Estimates for ideal, clean interfaces

ML-r2SCAN+rVV10 predicts that the body-centered cubic Mo (111)/cubic C (111) interface (remark: this method failed a lab check: work of separation) has an ideal work of separation of 5.65 J/m^2.